{"formula": "MnGeF6", "sg": "R-3, #148", "xc": "ML-r2SCAN+U", "electron mass (in the ab plane) [m_e]": 0.62}
{"formula": "Fe2GeF8", "sg": "I-42m, #121", "xc": "ML-r2SCAN+U", "electron mass (in the ab plane) [m_e]": 8.4}
{"formula": "CsScMo2O8", "sg": "P-3m1", "xc": "ML-DFT-r2SCAN", "electron mass (in the ab plane) [m_e]": 1.03}
{"formula": "InErTa6Br18", "sg": "P-31c, #163", "xc": "ML-r2SCAN+rVV10", "electron mass (in the ab plane) [m_e]": 10.0}